# ML estimates for real and hypothetical materials

ML-DFT (r2SCAN) gives silver dissolved at low concentration in fcc copper a solution energy relative to the elemental solute of 0.61 eV.
ML-r²SCAN with HSE06 band edges predicts that P on S's site in BaAl4S7 [Pmn21] (remark: further charges may be stable) has a (0/1−) charge transition level above the VBM of 1.43 eV.
ML-DFT (r2SCAN) gives LiHf2Ti4As3S6 [C2/m] a predicted energy gap of 0.00 eV.
ML-r²SCAN+rVV10 gives Sr2TeS [I41] (T/K = 300) a lattice thermal conductivity κ_pure of isotopically pure material of 3.3 W m⁻¹ K⁻¹.
ML-DFT (r2SCAN) predicts that CuIn3S5 [P1] has a high-frequency dielectric constant ε∞ (r2SCAN) of 7.05.
ML-DFT (r2SCAN) predicts that Sc6Mn2CO [Pmm2] has a shear modulus of elasticity of 52 GPa.
ML-r²SCAN and r²SCAN+rVV10 gives CsYCdTe3 [Cmcm] an optical permittivity ε_opt of 6.09.
ML-DFT (r2SCAN) predicts that Zr7Sn [Fm-3m] has a shear modulus of elasticity of 37.8 GPa.
an ML model of a learned potential predicts that a-Sb14As21Si6S59 has a mass density (ρ) of 3.12 g/cm3.
ML-DFT (r2SCAN) predicts that the interface between IrTe2 and InGaAs2(110) has a γ_int of 0.53 J/m^2.
ML-DFT (r2SCAN) gives Ba5Ge3H [I4/mcm] a formation energy per atom of -0.66 eV atom⁻¹.
ML-r²SCAN+rVV10 predicts that Pm-3m BaNbO3(100) on P4/mmm Ca2Ta5O9(001) (remark: this method failed a lab check) has a W_sep of 2.64 J/m^2.
ML-DFT (r2SCAN) gives Ru11BrClO47 [P1] a CBM effective mass of 13.3 m₀.
ML-DFT (r2SCAN) gives Ni3MnTe4 [P-43m] a plasma frequency ωp of 2.68 eV.
ML-r²SCAN+rVV10 with HSE06 band edges predicts that delafossite PtCoO2(0001)/hexagonal BeO(10-10) (remark: this method failed a lab check) has an electron injection barrier of 5.29 eV.
ML-DFT (r2SCAN) gives ScMgPd2Ga2 [P-3m1] a plasma frequency ωp of 5.87 eV.
ML-r²SCAN with HSE06's shift gives a-As9Ge13Se71Si7 (remark: a learned potential made the glass; this method failed a lab check) a predicted band gap energy by the Tauc method of 1.75 eV.
ML-HSE06+SOC predicts that Hg0.0625Mg0.9375Te/Hg0.6875Cd0.3125Se0.1875Te0.8125 on InP0.1875Sb0.8125(001) (remark: this method failed a lab check) has a ΔEc (Hg0.6875Cd0.3125Se0.1875Te0.8125 relative to Hg0.0625Mg0.9375Te) of -1.58 eV.
ML-r²SCAN+rVV10 predicts that Tl(0001) on Ti-ended CaTiO3(010) (orthorhombic perovskite structure) (remark: this method failed a lab check) has a W_sep of 0.60 J/m^2.
ML-r²SCAN with HSE06 band edges predicts that Zr2Si on β-Ga2O3(100) (remark: this method failed a lab check) has an electron injection barrier of 0.12 eV.
ML-r²SCAN+rVV10 predicts that a-Ge45As28Se27 (remark: a learned potential made the glass) has a formation energy per atom of 0.00 eV atom⁻¹.
ML-r²SCAN+rVV10 with HSE06 band edges gives the cuprite Cu2O(110)/tetragonal GeO2(100) interface a ΔEv (Cu2O relative to GeO2) of 3.14 eV.
ML-DFT (r2SCAN) predicts that Sc9HfY2 [P4/mmm] has a formation energy per atom of 0.08 eV atom⁻¹.
ML-DFT (r2SCAN) gives MgPd on F-terminated diamond(110) a γ_int of -4.14 J/m^2.